Surrogate-model predictions

Calculations on Rh(111) deposited on BeO2H2(101) with ML-estimated r2SCAN+rVV10 (remark: this method failed a lab check: work of separation) yield a work of separation W_sep of 0.63 J/m². With ML-estimated r2SCAN+rVV10, we obtain for La(001) on C-ended W2C(110) (ζ-Fe2N structure) (remark: this method has passed no lab check, and failed one on pairs that react) a work of separation W_sep of 3.21 J/m². Calculations on Lu(10-11) deposited on Ta2N(10-10) with ML-estimated r2SCAN+rVV10 yield a work of separation W_sep of 3.95 J/m². With ML-estimated r2SCAN+rVV10, we obtain for Fm-3m Th(100) on P63/mmc Cr2AlC(0001) a work of separation W_sep of 3.41 J/m².